Estimates for ideal, clean interfaces

| crystal | method | remark | work of separation [J/m²] |
|---|---|---|---|
| Pm-3m VTc(111) on Cmcm DyCl3(010) | surrogate r2SCAN+rVV10 | this method failed a lab check: work of separation | 1.16 |
| scandium monoselenide (100) on a calcium tungstate (001) substrate | surrogate r2SCAN+rVV10 | this method failed a lab check: work of separation | 1.01 |
| vanadium(100) on a rubidium azide (100) substrate | surrogate r2SCAN+rVV10 | this method failed a lab check: work of separation | 1.01 |
| TaNi2(110) on an YGa2(10-11) substrate | surrogate r2SCAN+rVV10 | - | 3.14 |
| MgAg(100) on a titanium monoselenide (10-10) substrate | surrogate r2SCAN+rVV10 | - | 1.04 |
| aluminum(100) on a scandium diboride (0001) substrate | surrogate r2SCAN+rVV10 | - | 3.86 |
| strontium chloride (111) on a silver orthosilicate (111) substrate | surrogate r2SCAN+rVV10 | - | 0.63 |
| Sc3InN(110) on a gadolinium scandate (100) substrate | surrogate r2SCAN+rVV10 | this method failed a lab check: work of separation | 1.89 |
| KLaO2(0001) on a hexagonal molybdenum ditelluride (0001) substrate | surrogate r2SCAN+rVV10 | - | 0.25 |
| cobalt aluminide (110) on a C-type praseodymium(III) oxide (110) substrate | surrogate r2SCAN+rVV10 | this method failed a lab check: work of separation | 1.59 |
| Immm V3B4(001) on R-3m Bi(0001) | surrogate r2SCAN+rVV10 | - | 1.97 |
| monoclinic molybdenum dioxide (100) on a praseodymium hexaboride (111) substrate | surrogate r2SCAN+rVV10 | - | 1.85 |